Estimated by a model fitted to DFT

## Pm-3m PdCu3(110) on P6/mmm CoSn(0001)
estimated r2SCAN+rVV10 results
work of separation: 3.15 J/m²

## MgMoN$_2$ (10$\bar{1}$0) [P6$_3$/mmc]/Pb$_3$O$_4$ (110) [Pbam]
estimated r2SCAN+rVV10 results
work of separation: 1.33 J/m²